These calculated values have been blurred a little, so none is exact

diamond cubic Si, Se-vacancy complex (Se_Si–V_Si) by approximate HSE06 → (0/+) level relative to the valence band maximum 0.63 eV
monoclinic ZrO2, F–Ga complex (F_O–Ga_Zr) by approximate HSE06 → (2-/0) level relative to the valence band maximum 5.13 eV
monoclinic HfZrO4 (space group Pc, monoclinic), Al–Ta complex (Al_Hf–Ta_Hf), compositionally ordered alloy by approximate HSE06 (remark: some electrons of Al_Hf–Ta_Hf(-4) may be the host's own; Al_Hf–Ta_Hf(-4) may not be converged; some electrons of Al_Hf–Ta_Hf(-5) may be the host's own; Al_Hf–Ta_Hf(-5) may not be converged) → (5-/4-) level relative to the valence band maximum 5.81 eV
2H-MoS2 (space group P63/mmc, hexagonal), F–Nb complex (F_S–Nb_Mo) by approximate HSE06 → association energy for F_S^{0} + Nb_Mo^{-} → (F_S–Nb_Mo)^{-} (energy released on pairing) 0.25 eV
BN (space group P63/mmc), Na migration by the interstitial mechanism, hexagonal, charge +1 by approximate HSE06 → migration energy in the (0 0 1) plane 0.11 eV
hafnon (HfSiO4), P–Ti complex (P_Si–Ti_Hf) by approximate HSE06 → association energy for neutral defects (energy released on pairing) 3.16 eV
α-Al2O3 (space group R-3c, rhombohedral), Hf–Zn complex (Hf_Al–Zn_Al) by approximate HSE06 → (+/2+) level relative to the valence band maximum 0.65 eV
rutile (TiO2), F–Mg complex (F_O–Mg_Ti) by approximate HSE06 (remark: sensitive to the host's soft mode) → association energy for neutral defects (energy released on pairing) 2.64 eV